Properties predicted by machine learning for real and hypothetical materials

Crystal & Space group & Case & Method & C$_{V}$ [MJ/(m³ K)] \\
\hline
BaAu2Se4 & I41/a & at 300 K & ML-r²SCAN & 1.5 \\